These calculated values have been blurred a little, so none is exact.

With the approximate DFT-HSE06 functional, the (1+/0) level relative to the valence band maximum for the V_Ga–F_N complex in wurtzite gallium nitride (No. 186) works out to about 0.88 eV.
For a system consisting of Ta migration by the vacancy mechanism in W (Im-3m, bcc, on W's site, paired with a vacancy of W), the approximate DFT-r2SCAN E_mig for 3D diffusion is 2.39 eV.
The short answer is that the approximate r2SCAN+rVV10 with HSE06 band edges CBO (top layer relative to the bottom layer) for a vertical MoS2/ZrS3 heterostructure of monolayers is 0.83 eV.
The approximate DFT-r2SCAN value of the segregation energy per point defect for a Σ11(113) grain boundary in Cu with substitutional S at the loose site is about -0.10 eV.
Using approximate DFT-HSE06, we find that the association energy for (Al_Zr–Mg_Zr)^{2+} formed from Al_Zr^{1+} + Mg_Zr^{1+} (energy released on pairing) for the Mg_Zr–Al_Zr complex in monoclinic zirconia (No. 14) (remark: the host may rearrange around Al_Zr–Mg_Zr(+2); the host may rearrange around Al_Zr(+1); the host may rearrange around Mg_Zr(+1)) is 0.27 eV.
Q: What is the approximate PBE0 (0/1-) level relative to the valence band maximum for the V_In–Zn_In complex in bixbyite indium oxide (No. 206) (remark: the host may rearrange around Zn_In–v_In(0))? A: about 1.95 eV.
The hole injection barrier obtained with approximate r2SCAN with HSE06 band edges for ScSb on O-terminated diamond(100) (remark: this method failed its lab check) is about 2.01 eV.
The approximate DFT-r2SCAN data give the work per unit area to separate the interface without relaxation for largely disordered Al3Cu on amorphous ZrO2 with 2 O/nm² between them (remark: a learned potential made the glass) as about 2.8 J/m^2.
The approximate DFT-r2SCAN number for the binding energy of the solute-vacancy pair (positive when bound) of Ag migration by the vacancy mechanism in Ir (Fm-3m, fcc, on Ir's site, paired with a vacancy of Ir) is 0.1 eV.
